Estimated by a model fitted to DFT

{"formula": "Ta2C(01-11) [P-3m1] grown on Nb2C(201) [Pnma]", "xc": "estimated r²SCAN+rVV10", "W_sep [J m⁻²]": 3.9}
{"formula": "AlO2H(100) [Pnma] grown on TaBO4(110) [I41/amd]", "xc": "estimated r²SCAN+rVV10", "W_sep [J m⁻²]": 1.04}
{"formula": "RuB2(100) [Pmmn] grown on Zr3GeO8(101) [I-42m]", "xc": "estimated r²SCAN+rVV10", "remark": "this method failed a lab check: work of separation", "W_sep [J m⁻²]": 2.18}
{"formula": "Pt2Te3(0001) [R-3m] grown on TiGa3(101) [I4/mmm]", "xc": "estimated r²SCAN+rVV10", "W_sep [J m⁻²]": 1.2}
{"formula": "CuI(100) [F-43m] grown on CdZnTe2(001) [P-4m2] [zincblende (100)]", "xc": "estimated r²SCAN+rVV10", "W_sep [J m⁻²]": 0.71}
{"formula": "film of La(001) on SiC(110) (zinc blende structure)", "xc": "estimated r²SCAN+rVV10", "remark": "this method failed its lab check", "W_sep [J m⁻²]": 2.79}
{"formula": "YB2(10-11) [P6/mmm] grown on CuI(110) [F-43m]", "xc": "estimated r²SCAN+rVV10", "remark": "this method failed a lab check: work of separation", "W_sep [J m⁻²]": 1.51}
{"formula": "Ni3Sn4(20-1) [C2/m] grown on InN(10-10) [P63mc]", "xc": "estimated r²SCAN+rVV10", "remark": "this method failed a lab check: work of separation", "W_sep [J m⁻²]": 1.76}
{"formula": "Cmcm CaAg(010) on P-6m2 WC(10-10)", "xc": "estimated r²SCAN+rVV10", "W_sep [J m⁻²]": 2.28}
{"formula": "P-3m1 La2O2Se(01-11) on P63mc PbI2(0001)", "xc": "estimated r²SCAN+rVV10", "W_sep [J m⁻²]": 0.23}
{"formula": "Pd4S(100) [P-421c] grown on RhSi(111) [P213]", "xc": "estimated r²SCAN+rVV10", "W_sep [J m⁻²]": 3.77}
{"formula": "Sn(110) [I41/amd] grown on MnO(100) [Fm-3m]", "xc": "estimated r²SCAN+rVV10", "remark": "this method failed a lab check: work of separation", "W_sep [J m⁻²]": 0.72}